Machine-learning estimates for possibly hypothetical materials:

With ML-r2SCAN, we obtain for LaAlMo$_{2}$N$_{6}$ (space group P4$_{2}$/mnm) a formation energy of -0.81 eV per atom. Calculations on the (112) facet of Fe$_{5}$Ga$_{3}$ (space group I4/mcm) with ML-PBEsol yield a work function of 4.45 eV.